Compound & Symmetry & Method & Largest intraband plasma frequency [eV] \\
\hline
V-Mg compound V$_2$Mg & #129 & ML-r2SCAN meta-GGA & 3.81 \\